Properties predicted by machine learning for real and hypothetical materials (not simulated directly).

compound & symmetry & case & theory & remark & result \\
\hline
monoclinic HAsSeO₅ & P2₁/c, #14 & - & ML-r²SCAN+rVV10 & - & hole mass 4.7 m0 \\
cubic Ba₂GaTaO₆ & Fm3̄m, #225 & - & ML-r2SCAN & without LO-TO splitting & top zone-centre optical mode 796 cm-1 \\
tetragonal HgZn₃S₄ & I4̄2m, #121 & sulfur-site arsenic (As_S) & an ML model of the study of a defect (r²SCAN+rVV10, against HSE06's band edges, with one trapped carrier's self-interaction removed) & further charges may be stable & E_form (mid-gap Fermi level, growth conditions favoring the defect) 1.48 eV \\
triclinic Mn(TeO₄)₂ & P1̄, #2 & - & ML-r²SCAN+U+rVV10 & - & hole mass 5.4 m0 \\
orthorhombic BaTeO₄ & Pbcn, #60 & - & ML-r2SCAN & - & κ_L (avg., isotopically pure, 300 K, r2SCAN-BTE) 2.17 W/m-K \\
Hg in Rh at 550 K & - & - & ML-r2SCAN & - & GB segregation free energy -0.72 eV \\
film of cubic YP(100) on tetragonal Mo₅Si₃(101) & - & - & ML-r²SCAN+rVV10 & this method failed a lab check & work of separation (WoS) 2.27 J/m^2 \\
orthorhombic HgCd₂Te₂S(100) & Cmc2₁, #36 & from the bulk band edges & ML-r²SCAN+rVV10 & - & ionization potential (IP) 5.49 eV \\
hexagonal Sr₃AsP₂ & P6̄2m, #189 & native phosphorus interstitial (Pᵢ) & ML-HSE06 & further charges may be stable & (1+/0) level relative to the valence band maximum 0.27 eV \\
Ag5Ga3 & Pmm2 & (100) surface & ML-r2SCAN & - & WF 4.38 eV \\
Mn solute in Ag at 600 K & - & - & ML-r2SCAN & - & GB segregation free energy -0.01 eV \\
monoclinic Ca₂LaVO₆ & P2₁/c, #14 & - & ML-r2SCAN & - & E_form -3.14 eV atom⁻¹ \\
ZrSe₂ monolayer/IrO₂(110) & - & - & ML-r²SCAN+rVV10 & - & unrelaxed work of adhesion 0.40 J/m^2 \\
Ti4BN2 & Cmcm & - & ML-r2SCAN & - & intrinsic resistivity at 300 K 40.7 μΩ-cm \\
In2SnO5 & Cmcm & Cl on O's site & ML-HSE06 & further charges may be stable & (1+/0) level relative to the valence band maximum 2.89 eV \\
Sr3BiCl3F6 & P63/m & - & ML-HSE06 & - & ε_∞ 2.95 \\
In0.8125Al0.1875As/In0.625Ga0.375As0.75Sb0.25 on GaSb(001) & - & - & ML-HSE06 with spin–orbit coupling & this method failed a lab check & CBM of In₀.₆₂₅Ga₀.₃₇₅As₀.₇₅Sb₀.₂₅ relative to In₀.₈₁₂₅Al₀.₁₈₇₅As -0.12 eV \\
SrCaSc4Te8 & P3m1 & (10-11) surface & ML-r²SCAN+rVV10 & - & ionization potential (IP) 5.17 eV \\
rhombohedral B(101̄1) with an orthorhombic AuSn₄(001) overlayer, coincidence cell 2 & - & - & ML-r²SCAN+rVV10 with HSE06 band edges & this method failed a lab check & Φ_Bn 1.69 eV \\
cubic BeTa₂Sb₂O₉ & F4̄3m, #216 & - & ML-r²SCANh & without LO-TO splitting & top zone-centre optical mode 977 cm-1 \\
trigonal Li₇Ca₈Cu₂₁ & P3̄m1, #164 & - & ML-r2SCAN & - & E_form -0.06 eV atom⁻¹ \\
tetragonal Cs₂Tl₈LuAl₉Ti₁₀O₄₀ & P4̄, #81 & - & ML-HSE06 & without LO-TO splitting & top zone-centre optical mode 991 cm-1 \\
MnNi on amorphous HfO2 & - & - & ML-r2SCAN & a learned potential made the glass & unrelaxed W_sep 2.05 J/m^2 \\
InAs–CdS₁₋ₓSeₓ (x = 0.4375) heterointerface (substrate: InP(001)) & - & - & ML-HSE06 with spin–orbit coupling & this method failed a lab check & VBM of InAs relative to CdS₀.₅₆₂₅Se₀.₄₃₇₅ 1.16 eV \\